Neural-network predictions for known or invented materials.

[ML-r2SCAN+rVV10 with HSE06 band edges] cubic SrF2(111)/cubic PbS(100) interface: valence offset (film less substrate) = -5.2 eV
[ML-hybrid DFT (HSE06)] Ca7 N6 Sr2 (Cm, No. 8), Sr_Ca center (remark: further charges may be stable): transition level above valence band (+1/0) = 0.2 eV